Neural-network predictions for known or invented materials (not calculations).

## Fr3PdH5 [P4/mbm]
ML-DFT (r2SCAN) results
predicted E_gap: 2.50 eV